Estimated by a model fitted to DFT

| crystal | method | remark | result |
|---|---|---|---|
| P4/mmm FePt(001) on Pm-3m K3OI(100) | estimated r²SCAN+rVV10 | this method failed a lab check: work of separation | separation work 1.36 J/m2 |
| S-terminated 211 MAX-structured Ti$_2$SC(0001) covered by Tl(0001) | estimated r²SCAN+rVV10 | this method has passed no lab check, and failed one on pairs that react | ideal work of separation (W$_{sep}$) 1.13 J/m2 |
| SiTe$_2$(0001)/Pa(110) | estimated r²SCAN+rVV10 | - | separation work 2.36 J/m2 |
| I41/amd Sn(100) on Fm-3m RbH(110) | estimated r²SCAN+rVV10 | this method failed a lab check: work of separation | separation work 0.55 J/m2 |
| Fm-3m NaBr(110) on Pnma LaInO3(100) | estimated r²SCAN+rVV10 | - | separation work 0.91 J/m2 |
| MgB$_2$(10$\bar{1}$1)/SrTe(100) | estimated r²SCAN+rVV10 | this method failed a lab check: work of separation | separation work 0.62 J/m2 |
| scheelite-structured CaMoO$_4$(112) covered by W(110) | estimated r²SCAN+rVV10 | this method failed a lab check: a work of adhesion's change between two substrates | ideal work of separation (W$_{sep}$) 1.31 J/m2 |
| Mg(0001) on LaInO3(001) (orthorhombic perovskite structure) | estimated r²SCAN+rVV10 | this method failed a lab check: a work of adhesion's change between two substrates | ideal work of separation (W$_{sep}$) 2.17 J/m2 |
| ErMg(110)/KHoS$_2$(10$\bar{1}$4) | estimated r²SCAN+rVV10 | this method failed a lab check: work of separation | separation work 1.31 J/m2 |
| HfB$_2$(11$\bar{2}$0)/CoGa(111) | estimated r²SCAN+rVV10 | - | separation work 4.52 J/m2 |
| Sc-terminated aluminium diboride-structured ScB$_2$(0001) covered by Al$_3$Sc(111) | estimated r²SCAN+rVV10 | this method has passed no lab check, and failed one on pairs that react | ideal work of separation (W$_{sep}$) 2.74 J/m2 |
| Ti$_3$Al(0001)/Pd$_3$Sn(111) | estimated r²SCAN+rVV10 | - | separation work 4.33 J/m2 |
| RbHoS$_2$(0001)/CaSb$_2$O$_6$(10$\bar{1}$1) | estimated r²SCAN+rVV10 | - | separation work 0.41 J/m2 |
| Cs$_2$TeBr$_6$(111)/RaF$_2$(111) | estimated r²SCAN+rVV10 | - | separation work 1.16 J/m2 |
| Ti$_9$Se$_2$(100)/RbLuS$_2$(0001) | estimated r²SCAN+rVV10 | this method failed a lab check: work of separation | separation work 0.34 J/m2 |
| Pm-3m Ti3AlC(110) on P63/mmc Co(10-10) | estimated r²SCAN+rVV10 | - | separation work 5.31 J/m2 |
| La$_2$BiO$_2$(103)/TaN(11$\bar{2}$0) [P$\bar{6}$2m] | estimated r²SCAN+rVV10 | - | separation work 1.45 J/m2 |
| P4/mmm MnPt(101) on R-3m RbNdSe2(10-14) | estimated r²SCAN+rVV10 | this method failed a lab check: work of separation | separation work 1.11 J/m2 |
| Fm-3m CaF2(111) on Fm-3m Xe(111) | estimated r²SCAN+rVV10 | - | separation work 0.15 J/m2 |
| TaB(111)/Nd$_2$O$_3$(01$\bar{1}$1) | estimated r²SCAN+rVV10 | this method failed a lab check: work of separation | separation work 1.9 J/m2 |
| Fm-3m HfN(100) on Pnma Ru2Si(001) | estimated r²SCAN+rVV10 | - | separation work 3.4 J/m2 |
| PdCu$_3$(100)/ZrSi$_2$(010) | estimated r²SCAN+rVV10 | - | separation work 4.36 J/m2 |
| AgScSe$_2$(0001)/BaZnOS(110) | estimated r²SCAN+rVV10 | - | separation work 1.13 J/m2 |
| YMg(110)/ScSi(010) | estimated r²SCAN+rVV10 | - | separation work 1.79 J/m2 |
| tetragonal MoO$_2$(001)/RbBr(100) | estimated r²SCAN+rVV10 | this method failed a lab check: work of separation | separation work 0.82 J/m2 |
| P4/nmm BaHI(001) on P21/m TiS3(10-1) | estimated r²SCAN+rVV10 | - | separation work 0.24 J/m2 |
| Ir(111)/Nd$_2$O$_2$Se(01$\bar{1}$1) | estimated r²SCAN+rVV10 | this method failed a lab check: work of separation | separation work 1.52 J/m2 |
| Cu(111)/Pt$_2$B(10$\bar{1}$0) | estimated r²SCAN+rVV10 | - | separation work 3.26 J/m2 |
| Fm-3m ZrN(100) on I41/amd BaCu2O2(112) | estimated r²SCAN+rVV10 | this method failed a lab check: work of separation | separation work 1.81 J/m2 |
| Pm-3m CoAl(100) on P4/mmm Ba2Nb5O9(001) | estimated r²SCAN+rVV10 | - | separation work 2.53 J/m2 |
| Ru(0001)/Ta$_2$N(11$\bar{2}$$\bar{1}$) | estimated r²SCAN+rVV10 | - | separation work 5.02 J/m2 |
| VH$_2$(111)/Au(111) | estimated r²SCAN+rVV10 | - | separation work 2.23 J/m2 |